formula & symmetry & system & functional & result \\
\hline
Ba11As4Se5 & C2, no. 5 & - & ML-r2SCAN+rVV10 & Tr(κL)/3 of the isotopically pure material at 300 K (BTE, r2SCAN functional) 0.99 W/m·K \\
BeMgRb4K4P4 & P-1, no. 2 & - & ML-r²SCAN & Tr(κL)/3 of the isotopically pure material at 300 K (BTE, r2SCAN functional) 0.63 W/m·K \\
In2HfO4 & P4/mmm & temperature: 300 & ML-r²SCAN & Tr(κL)/3 of the isotopically pure material at 300 K (BTE, r2SCAN functional) 11.0 W/m·K \\
SnZn2GeN4 & Pmn2_1, no. 31 & - & ML-r2SCAN+rVV10 & Tr(κL)/3 of the isotopically pure material at 300 K (BTE, r2SCAN functional) 53 W/m·K \\
Ni4OF6 & P4_2/nmc, no. 137 & - & ML-r²SCAN & Tr(κL)/3 of the isotopically pure material at 300 K (BTE, r2SCAN functional) 10.2 W/m·K \\
HgZn4S5 & I-4 & at 300 K & ML-r²SCAN & isotope-pure lattice thermal conductivity (LTC) 4.8 W/m·K \\
CrMn2NiO6 & P1, no. 1 & temperature: 300 K & ML-r2SCAN+U & isotope-pure lattice thermal conductivity (LTC) 13.5 W/m·K \\
RbF & Fm-3m, no. 225 & temperature: 300 K & ML-r²SCAN & isotope-pure lattice thermal conductivity (LTC) 4.3 W/m·K \\
ZnNiScO4 & C2/c & at 300 K & ML-r2SCAN+U & isotope-pure lattice thermal conductivity (LTC) 17.2 W/m·K \\
V2CsTe2NO13 & Pnma, no. 62 & temperature: 300 K & ML-r2SCAN+U & isotope-pure lattice thermal conductivity (LTC) 1.09 W/m·K \\
SnSc2S4 & Cm, no. 8 & temperature: 300 K & ML-r²SCAN & isotope-pure lattice thermal conductivity (LTC) 1.65 W/m·K \\
Zn2InFe2AgS6 & P-1 & temperature: 300 & ML-r²SCAN & Tr(κL)/3 of the isotopically pure material at 300 K (BTE, r2SCAN functional) 1.88 W/m·K \\
YNi2PaO6 & P21/c & at 300 K & ML-r2SCAN+U & isotope-pure lattice thermal conductivity (LTC) 3.6 W/m·K \\
Ca2ScSbO6 & P21/c & at 300 K & ML-r²SCAN & isotope-pure lattice thermal conductivity (LTC) 6.6 W/m·K \\
SnVF7 & P2_1, no. 4 & temperature: 300 K & ML-r²SCAN & isotope-pure lattice thermal conductivity (LTC) 1.53 W/m·K \\
RbReO4 & I41/a & at 300 K & ML-r²SCAN & isotope-pure lattice thermal conductivity (LTC) 0.81 W/m·K \\
K3B6O10F & R3m, no. 160 & temperature: 300 K & ML-r²SCAN & isotope-pure lattice thermal conductivity (LTC) 1.58 W/m·K \\
SnSrNP & I2_12_12_1, no. 24 & - & ML-r²SCAN & Tr(κL)/3 of the isotopically pure material at 300 K (BTE, r2SCAN functional) 2.29 W/m·K \\
Ca14Ge5N16 & Pbcn, no. 60 & temperature: 300 K & ML-r²SCAN & isotope-pure lattice thermal conductivity (LTC) 1.87 W/m·K \\
LuNiAs & F-43m & - & ML-r²SCAN & Tr(κL)/3 of the isotopically pure material at 300 K (BTE, r2SCAN functional) 8.3 W/m·K \\
AlNa3S4 & Pmn2_1, no. 31 & temperature: 300 K & ML-r²SCAN & isotope-pure lattice thermal conductivity (LTC) 1.07 W/m·K \\
Al3GaP4 & P-43m, no. 215 & temperature: 300 & ML-r²SCAN & Tr(κL)/3 of the isotopically pure material at 300 K (BTE, r2SCAN functional) 53 W/m·K \\
ZrHfNi2S6 & R3, no. 146 & temperature: 300 K & ML-r2SCAN+rVV10 & isotope-pure lattice thermal conductivity (LTC) 4.3 W/m·K \\
Ni2Ga4ZnEr2O12 & P-1, no. 2 & temperature: 300 K & ML-r²SCAN & isotope-pure lattice thermal conductivity (LTC) 6.7 W/m·K \\